carbon (C) (space group #194), magnesium dissolved at low concentration
functional: ML-r²SCAN+rVV10
heat of solution from its element: 6.5 eV

Pd (space group Fm-3m), dilute Ga solute
functional: ML-r2SCAN meta-GGA
heat of solution from its element: -2.0 eV